Estimates for ideal, clean interfaces

TaMoN (001) with a RuAl (110) overlayer / surrogate r2SCAN+rVV10 / work of separation: 2.69 J/m²
Nb₄N₅ (100) with a TiAlN₂ (110) [rock salt (100)] overlayer / surrogate r2SCAN+rVV10 / work of separation: 1.79 J/m²
Pt (110) with a Cs (111) overlayer / surrogate r2SCAN+rVV10 / work of separation: 1.74 J/m²
Pm-3n W(111) on Pm-3m Sr3SnO(100) / surrogate r2SCAN+rVV10 / work of separation: 2.52 J/m²